| compound | symmetry | case | theory | remark | result |
|---|---|---|---|---|---|
| YFO | F-43m | - | ML-DFT (r2SCAN) | - | maximum thin-film energy harvesting figure of merit 11.53 GPa |
| CaZn2S2O | Immm | - | ML-DFT (r2SCAN) | - | universal elastic anisotropy index 0.77 |
| Al21V7P4Pt3 | I4/mmm | - | ML-DFT (r2SCAN) | - | dip reflectivity R_dip 46.0 % |
| Si8Mo2O | I-4m2 | - | ML-DFT (r2SCAN) | - | lowest of the three principal unscreened plasma energies 1.52 eV |
| Mg2Zn3SeS4 | I-4m2 | - | ML-r2SCAN shifted to the HSE06 gap | - | long-wavelength index of refraction 2.16 |
| SrRh2PdGa4 | R-3m | - | ML-DFT (r2SCAN) | - | ρ 7.78 g/cm³ |
| Y2Mg3In | Fmmm | - | ML-DFT (r2SCAN) | - | C66 41.1 GPa |
| LaY5Zn2Ru | Imma | - | ML-DFT (r2SCAN) | - | C33 84 GPa |
| Y4TiGe3O14 | R-3m | - | ML-hybrid DFT (HSE06) | - | estimated Eg^dir 4.89 eV |
| LuCu2VO6 | P-1 | - | ML-DFT (r2SCAN) | - | d ln M/d ln V 0.16 |
| ZnSiPd3Pt4 | P-42m | - | ML-DFT (r2SCAN) | - | universal elastic anisotropy index 1.02 |
| Sr6AsSb2 | P-62m | - | ML-r2SCAN+rVV10 | - | elastic modulus 47.5 GPa |
| Ba3LaSc2Te6 | C2/m | - | ML-r2SCAN+rVV10 | - | cohesive energy per atom 4.61 eV/atom |
| PdPt3Ga | Cmcm | - | ML-DFT (r2SCAN) | - | imaginary part of the interband dielectric function at 1.5 eV 33.5 |
| ThMg9H42Ir6Os | R-3m | at T = 300 K | ML-DFT (r2SCAN) | - | frequency at 90% cumulative lattice thermal conductivity 126 cm-1 |
| Ti3Pt4Bi2Sb2 | I-42m | - | ML-DFT (r2SCAN) | - | constant-volume specific heat (Cv, 298 K) 0.164 J g⁻¹ K⁻¹ |
| KLiCa2Cl6 | R3 | - | ML-r2SCAN + spin-orbit coupling | - | r2SCAN+SOC band gap 6.26 eV |
| AgGaAs4Se8(110) | F-43m | - | ML-DFT (r2SCAN) | - | azimuthally averaged tensile surface stress 0.22 N/m |
| MnZr(PO4)2 | P2_1/m | - | ML-r2SCAN+U | - | energy separation to the next conduction band of the same spin 0.02 eV |
| Ta2SiBi | P63/mmc | - | ML-DFT (r2SCAN) | - | imaginary part of the interband dielectric function at 1.5 eV 23.7 |
| Cs4KF5 | P21212 | - | ML-DFT (r2SCAN) | - | cohesion energy calculated with SO coupling 3.64 eV/atom |
| Ho3Co4Sn2Mo6Ru2 | P2/m | - | ML-DFT (r2SCAN) | - | dip reflectivity R_dip 55.3 % |
| NiPt7 | Fm-3m | - | ML-DFT (r2SCAN) | - | bandgap calculated with spin–orbit coupling (SOC) 0.00 eV |
| Rb2Ir(PO4)2 | P-3 | - | ML-r2SCAN shifted to the HSE06 gap | - | long-wavelength Δn 0.078 |
| RaLaFe3P4O17 | P-1 | - | ML-hybrid DFT (HSE06) | - | bandgap calculated with spin–orbit coupling (SOC) 3.83 eV |
| GeMo6Se8 | R-3 | - | ML-DFT (r2SCAN) | - | imaginary part of the interband dielectric function at 1.25 eV 6.0 |
| Mg3Ga2SbP3 | Cc | - | ML-DFT (r2SCAN) | - | square of the largest thickness-shear coupling factor k 0.6 % |
| Na6MgS4 | P6_3mc | - | ML-DFT (r2SCAN) | - | polaronic binding energy of a conduction electron 69 meV |
| yttrium metaphosphate (YP3O9) | C222_1 | - | ML-DFT (r2SCAN) | - | estimated volume deformation potential of the band gap aV -3.29 eV |
| a-Se0.41Ge0.27Si0.23As0.09 | - | - | ML-r2SCAN+rVV10 | a learned potential made the glass | average coordination number 3.1 |
| a-Sn0.5In0.28Al0.12Si0.1O1.8 | - | - | ML-r2SCAN+rVV10 | a learned potential made the glass | mean number of nearest neighbours around a cation 5.50 |
| Ni2InS3 | Fdd2 | neutral Ni vacancy | ML-DFT (r2SCAN) | - | ΔM_tot per vacancy 0.345 μ_B |